# Learned estimates of DFT results for known or invented materials (not calculations)

- BaIr4CuIn2 [R-3m]: ML-r²SCAN RMS Fermi velocity 3.57 ×10⁵ m/s
- CsInZrTe3 [P21/c]: ML-r²SCAN RMS Fermi velocity 2.30 ×10⁵ m/s
- AgSnP2O6 [F-43m]: ML-r²SCAN+rVV10 RMS Fermi velocity 2.65 ×10⁵ m/s
- CaIr2Zn2P [P4/mmm]: ML-r²SCAN RMS Fermi velocity 5.86 ×10⁵ m/s
- BaSrNi$_2$Sn$_2$ [P4/nmm, tetragonal]: ML-r²SCAN RMS Fermi velocity 3.71 ×10⁵ m/s
- V$_4$Th$_2$ON [P-3m1, trigonal]: ML-r²SCAN RMS Fermi velocity 2.74 ×10⁵ m/s
- Y2ScHfAs4 [P2/m]: ML-r²SCAN RMS Fermi velocity 7.9 ×10⁵ m/s
- Mn13Ru3 [Amm2]: ML-r²SCAN RMS Fermi velocity 2.11 ×10⁵ m/s
- Ti$_4$Zn$_3$Sn [R-3m, rhombohedral]: ML-r²SCAN RMS Fermi velocity 3.30 ×10⁵ m/s
- CaLa$_4$S$_5$ [I4/m, tetragonal]: ML-r²SCAN+rVV10 RMS Fermi velocity 6.33 ×10⁵ m/s
- ScCo$_2$Al$_{10}$ [Cmcm, orthorhombic]: ML-r²SCAN RMS Fermi velocity 3.45 ×10⁵ m/s
- Au$_5$Ga$_4$ [I4/m, tetragonal]: ML-r²SCAN RMS Fermi velocity 8.6 ×10⁵ m/s
- CaNiBN [P4/nmm, tetragonal]: ML-r²SCAN RMS Fermi velocity 3.99 ×10⁵ m/s
- MnPdZn$_2$ [Fm-3m, cubic]: ML-r²SCAN RMS Fermi velocity 8.9 ×10⁵ m/s
- Sr$_2$ZnSnN [P2$_1$/m, monoclinic]: ML-r²SCAN+rVV10 RMS Fermi velocity 4.09 ×10⁵ m/s
- Sc$_{12}$Co$_6$Sb [C222, orthorhombic]: ML-r²SCAN RMS Fermi velocity 1.59 ×10⁵ m/s
- Pd$_2$GeSi [Pmc2$_1$, orthorhombic]: ML-r²SCAN RMS Fermi velocity 8.1 ×10⁵ m/s
- Mg$_4$Ag$_3$Ge [R-3m, rhombohedral]: ML-r²SCAN RMS Fermi velocity 10.8 ×10⁵ m/s
- TaV$_6$Ti$_5$ [Cmmm, orthorhombic]: ML-r²SCAN RMS Fermi velocity 2.27 ×10⁵ m/s
- YCo$_2$Ge$_3$ [P6/mmm, hexagonal]: ML-r²SCAN RMS Fermi velocity 3.74 ×10⁵ m/s
- LaInSc [C2/m, monoclinic]: ML-r²SCAN RMS Fermi velocity 2.72 ×10⁵ m/s
- La$_2$Pd$_3$AgSi$_4$ [P-4m2, tetragonal]: ML-r²SCAN RMS Fermi velocity 6.34 ×10⁵ m/s
- MgTiNbIn [Cmcm, orthorhombic]: ML-r²SCAN RMS Fermi velocity 3.21 ×10⁵ m/s
- VCuFeIr [F-43m, cubic]: ML-r²SCAN RMS Fermi velocity 2.43 ×10⁵ m/s